# Properties predicted by machine learning for real and hypothetical materials (not calculations)

| Compound | Space group | Theory | Result |
|---|---|---|---|
| Li2Ga2TiS6 | Fdd2 | ML-r²SCAN | electronic part of the relative permittivity at the r²SCAN level 5.79 |
| Cu9Te3C2O12F16 | No. 4 | ML-r²SCAN | electronic part of the relative permittivity at the r²SCAN level 3.40 |
| Tl2CaGeSb2S2 | No. 5 | ML-r²SCAN and r²SCAN+rVV10 | ε_∞ 12.7 |
| Li2SnGeS4 | Cm | ML-HSE | ε_∞ 5.97 |